Gd3Cr3TeSe2O18 in P21/c
functional: ML-r2SCAN+U
hole effective mass: 12.3 m₀

C30F32Nb6O2 in P-1
functional: ML-r2SCAN+rVV10
hole effective mass: 10.6 m₀

FrCl4F in C2/m
functional: ML-r2SCAN+rVV10
hole effective mass: 3.17 m₀

C3Ba4Cl2N4O4 in Cc, no. 9
functional: ML-r2SCAN+rVV10
hole effective mass: 11.9 m₀

SnLi2P2 in P-3m1, no. 164
functional: ML-r²SCAN
hole effective mass: 0.51 m₀

Cd2Si2Sb3P in C2, no. 5
functional: ML-r²SCAN
hole effective mass: 0.256 m₀

VCdNaO4 in Pnma, no. 62
functional: ML-r²SCAN
hole effective mass: 2.69 m₀

Se2Br in P1, no. 1
functional: ML-r2SCAN+rVV10
hole effective mass: 1.25 m₀

LuRbKCsF6 in P2_1/c, no. 14
functional: ML-r²SCAN
hole effective mass: 24.6 m₀

Rb3Sb2ScS6 in C2/m, no. 12
functional: ML-r2SCAN+rVV10
hole effective mass: 0.74 m₀

Ba6Sb2PN in P2_1/c, no. 14
functional: ML-r2SCAN+rVV10
hole effective mass: 1.17 m₀

CaWO4 in P2/c, no. 13
functional: ML-r2SCAN+U
hole effective mass: 3.4 m₀

Tl2GeTeO6 in R3
functional: ML-r2SCAN+rVV10
hole effective mass: 0.82 m₀

BiAgRb2Br6 in R3, no. 146
functional: ML-r2SCAN+rVV10
hole effective mass: 0.69 m₀

GaInI3 in P2_1/c, no. 14
functional: ML-r2SCAN+rVV10
hole effective mass: 1.42 m₀

KCuPuS3 in Cmcm
functional: ML-r2SCAN+rVV10
hole effective mass: 2.19 m₀

K2LiAlF6 in Immm
functional: ML-r2SCAN+U
hole effective mass: 6.6 m₀

CdBe7TeSe7 in P-1, no. 2
functional: ML-HSE06 with spin-orbit coupling where it matters, averaged at 300 K, over all directions
direction-averaged hole mass from HSE06: 0.64 m₀

AlScZnMgSe5 in R3m, no. 160
functional: ML-r2SCAN+rVV10, without spin-orbit coupling, averaged at 300 K, over all directions
average hole effective mass: 1.08 m₀

LiC6HO4F2·2H2O in P2_1/c, no. 14
functional: ML-r2SCAN+rVV10
hole effective mass: 8.5 m₀

PtCaMgS4 in C2/c, no. 15
functional: ML-r²SCAN
hole effective mass: 1.20 m₀

UPb2Rb3Se6 in C2/m, no. 12
functional: ML-r2SCAN+rVV10
hole effective mass: 1.51 m₀

La2P12Pd2S17 in Amm2
functional: ML-r2SCAN+rVV10
hole effective mass: 2.56 m₀

Cd8Mg2Sb3As17 in C2, no. 5
functional: ML-r2SCAN+rVV10
hole effective mass: 0.63 m₀

CaNa2O2 in Immm, no. 71
functional: ML-r2SCAN+U
hole effective mass: 3.02 m₀

Cs6SI4 in R-3c, no. 167
functional: ML-r2SCAN+rVV10
hole effective mass: 15.2 m₀

Al4Si3O12 in P2_12_12, no. 18
functional: ML-r²SCAN
hole effective mass: 10.0 m₀

TcPbF6 in P1, no. 1
functional: ML-r2SCAN+U
hole effective mass: 15.5 m₀

Nb4K6O13 in P2_1, no. 4
functional: an ML model of a calculation of effective masses (r2SCAN on HSE06's structure, without spin-orbit coupling)
average hole effective mass: 13.2 m₀

Pb7SeBr12 in R-3, no. 148
functional: ML-r2SCAN+rVV10
hole effective mass: 1.59 m₀

KZnInBr4 in P21/m
functional: ML-r2SCAN+rVV10
hole effective mass: 1.35 m₀

CaGa2O7B2 in R32, no. 155
functional: ML-r²SCAN
hole effective mass: 11.1 m₀